Estimated by a model fitted to DFT

ML-predicted r2SCAN run on Al2O3 in C2/m, As migration by the vacancy mechanism, θ-phase, on O's site, paired with a vacancy of O, charge +1 finished: migration barrier = 2.79 eV
ML-estimated r2SCAN run on monoclinic hafnium dioxide in P21/c, Cr hopping between interstitial positions, q=+2 finished: migration barrier = 3.02 eV
surrogate r2SCAN run on SiO2 in P3221, Ga migration by the interstitial mechanism, α-quartz, charge +1 finished: migration barrier = 0.37 eV
surrogate HSE06 run on GaP in F-43m, S migration by the interstitial mechanism, zinc-blende, charge 0 finished: migration barrier = 1 eV